1. BeCdCuAsSe4 [Pnma, #62], at T = 300 K: ML-r2SCAN+rVV10 κ_lat (grain size 100 nm) 1.07 W m⁻¹ K⁻¹
2. BeZnSi2As4 [I-42m, #121]: ML-r2SCAN shifted to the HSE06 gap maximum theoretical PV efficiency for a 0.5-micrometer-thick absorber (direct absorption only) 18.7 %
3. NiFe2Br6I2 [P-3, #147]: ML-r2SCAN+U+rVV10 effective electron mass in the c direction 19.0 m0
4. Sc3BiN [Pm-3m]: ML-DFT (r2SCAN) cell volume per atom 18.0 Å3/atom
5. amorphous Ga0.08Sb0.28Se0.64: ML-r2SCAN+rVV10 (remark: a learned potential made the glass) mean coordination number 2.6
6. Na6Ti2O7 [P-1]: ML-DFT (r2SCAN) m*_DOS,h 13.3 m0
7. Rb4Th2(P2Se6)3 [P-1], Sb on Se's site: ML-hybrid DFT (HSE06) (remark: further charges may be stable) transition level ε(+/0) measured down from the CBM 1.27 eV
8. Y2Sc2Ir [Immm, #71]: ML-DFT (r2SCAN) Curie–Weiss θ 44 K
9. CaPdNiP2 [I-4m2, #119]: ML-DFT (r2SCAN) bulk modulus under hydrostatic loading 123 GPa
10. H6C3S2N2 [P-1, #2]: ML-r2SCAN+rVV10 mh* (∥ c) 2.00 m0
11. Nd2EuZn2Ge6Rh4 [I4/mmm, #139]: ML-DFT (r2SCAN) (remark: 4f moments left out) maximum magnetic moment on an individual atom 7.0 μB
12. Sr8Sc12PdPt7 [Cmc2_1, #36]: ML-DFT (r2SCAN) transverse elastic wave velocity vt 1.61 km/s